# Surrogate-model predictions for real and hypothetical materials (not calculations)

monoclinic LaLi(CO3)2 in C2 by ML-DFT (r2SCAN) => ε_inf 2.88
Mg5Zn5Te4Se4S2 in P21 by ML-DFT (r2SCAN) => ε_inf 5.49
PbRh gate electrode on a-ZrO2 by ML-DFT (r2SCAN) (remark: a learned potential made the glass) => work of adhesion Wad for rigid separation 0.23 J m-2
1L-ZrS2 contacted by VS2 by ML-r²SCAN+rVV10 with HSE06 band edges (remark: this method failed a lab check) => barrier height ΦBn 0.59 eV
amorphous calcium aluminum boron oxynitride (Al/(Ca+Al+B) = 0.25, B/(Ca+Al+B) = 0.08, N/(N+O) = 0.48) by ML-r²SCAN with HSE06's shift (remark: a learned potential made the glass; this method failed a lab check) => predicted optical band gap (Tauc) 3.21 eV
trigonal InAl2BO6 in P31 by ML-DFT (r2SCAN) => G 117 GPa
CuAu(101)/LaScO3(001) by ML-r²SCAN+rVV10 with HSE06 band edges => barrier height ΦBn 2.85 eV
orthorhombic Rb2CdBr3Cl in Immm by ML-r²SCAN+rVV10 => effective mass (holes) 1.49 m_0
tetragonal BeTe in P42/mnm, hydrogen in an interstitial position (H_i) by an ML model of the study of a defect (r²SCAN, against HSE06's band edges) (remark: further charges may be stable) => E_f(defect) at EF = (EV + EC)/2 for the most favorable chemical potentials 1.51 eV
crystalline Ni3Al gate electrode on a-ZrO2, interfacial oxygen 7 nm⁻² by ML-DFT (r2SCAN) (remark: a learned potential made the glass; this method failed a lab check) => effective work function 4.86 eV
monoclinic Sr3Pd2Al4 in C2/m by ML-DFT (r2SCAN) => predicted bandgap 0.00 eV
Mn2Pd7Au3 in Fmmm, Mn and Pd on each other's sites, charge: 0 by ML-DFT (r2SCAN) => antisite pair formation energy (nearby sites) 0.06 eV
tetragonal PbTiO3(100)/half-Heusler TmNiSb(100) by ML-r²SCAN+rVV10 with HSE06 band edges (remark: 4f levels left out) => barrier height for holes going from PbTiO3 to TmNiSb -2.65 eV
Pt in Fm-3m, dilute Pd solute by ML-DFT (r2SCAN) => heat of solution with respect to the pure elemental solute -0.21 eV
tetragonal Fr6SI4 in P4/mnc by ML-r²SCAN+rVV10 => effective mass (holes) 5.5 m_0
rhombohedral InRhSe3 in R-3 by ML-DFT (r2SCAN) => static dielectric constant κ 24.3
monolayer GaTe on NbSe2 by ML-r²SCAN+rVV10 with HSE06 band edges (remark: this method failed a lab check) => barrier height ΦBn 1.68 eV
a-Si0.76Ge0.24O2 by ML-r²SCAN+rVV10 (remark: a learned potential made the glass) => density 2.57 g/cc
hexagonal TiCoGe in P-62m, Co–Ti exchange defect, charge: 0 by ML-DFT (r2SCAN) => antisite pair formation energy (nearby sites) 1.91 eV
orthorhombic La4SnBiON in Pmn21, (010) surface, from the bulk band edges by ML-hybrid DFT (HSE06) => E_vac − E_VBM 2.68 eV
interface of In0.5625Al0.4375As0.6875Sb0.3125 with InP on InP(110) by ML-HSE06+SOC (remark: this method failed a lab check) => barrier height for electrons going from In0.5625Al0.4375As0.6875Sb0.3125 to InP -0.29 eV
orthorhombic CaScCuGa in Cmc21 by ML-DFT (r2SCAN) => G 28.3 GPa
hexagonal Ir in P63/mmc, isolated Ti solute atom by ML-r²SCAN+rVV10 => heat of solution with respect to the pure elemental solute -2.80 eV
monoclinic GeC6P2H18Cl4 in P21/c, (011) surface by ML-r²SCAN+rVV10 => γ_surf 0.13 J m-2
hexagonal Hf6VTe2 in P-62m by ML-DFT (r2SCAN) => formation enthalpy -0.33 eV per atom
GeNb2O6 in Pbcn by ML-hybrid DFT (HSE06) => formation enthalpy -2.37 eV per atom
cubic ordered Mg0.75Hg0.25Te in P-43m by ML-hybrid DFT (HSE06) => predicted bandgap 1.97 eV
LuN gate electrode on a-HfSiO4 by ML-DFT (r2SCAN) (remark: a learned potential made the glass) => work of adhesion Wad for rigid separation 1.71 J m-2
orthorhombic Y4V4I7O7 in Pbam, neutral oxygen vacancy (Vac_O), μ_O at the O-rich limit by ML-r²SCAN+U => formation energy 6.06 eV
Ga5Te6Mo5S4 in P63/m by ML-r²SCAN+rVV10 => free-carrier plasma frequency 1.01 eV
Sr0.5Pb0.5Sn0.75Ti0.25O3/LaAl0.5Sc0.5O3 on BiScO3(001) by an ML model of a dielectric-dependent hybrid+SOC (remark: this method failed a lab check) => barrier height for holes going from Sr0.5Pb0.5Sn0.75Ti0.25O3 to LaAl0.5Sc0.5O3 0.65 eV
tetragonal ZnF2 in P42/mnm, interstitial fluorine diffusion, ion charge: -1, path: the easiest by ML-HSE06 on a learned potential's paths => E_mig 0.05 eV